Machine-learning estimates for possibly hypothetical materials

With ML-r2SCAN+rVV10, we obtain for BaNaPS4 (space group Pmn21, no. 31) (at 300 K) a monoisotopic lattice thermal conductivity of 0.63 W/m·K.